formula; symmetry; theory; remark; result
BaIrTeO6; #63; ML-HSE06; -; predicted energy gap 1.76 eV
BaRh2Ga3; Cmcm; ML-r2SCAN; -; bulk modulus B 97 GPa
MgMoN2(10-12) [P6_3/mmc]/YVO4(100) [I4_1/amd]; -; ML-r²SCAN+rVV10 with HSE06 band edges; -; valence band discontinuity ΔE_v (positive if higher in the film) 3.76 eV
HoAgC6Cl12F10; #88; ML-r²SCAN0; -; ε_s 4.00
Ce(111) on LiTaO3(11−20) (lithium niobate structure); -; ML-r²SCAN+rVV10 with HSE06 band edges; -; φ_Bn 0.76 eV
crystalline Mo3AlC4/a-ZrO2 interface; -; ML-r2SCAN; a learned potential made the glass; work of adhesion W_ad for rigid separation 2.30 J m⁻²
Pt5Au4Fe(100) slab; #65; ML-r2SCAN; -; work function Φ 5.28 eV
BaLa5YSn5Pt; P4/mmm; ML-r2SCAN; -; predicted energy gap 0.00 eV